## Ge6Si21Te35Se38 glass
ML-HSE results
remark: a learned potential made the glass
estimated bandgap energy with band tails omitted: 1.95 eV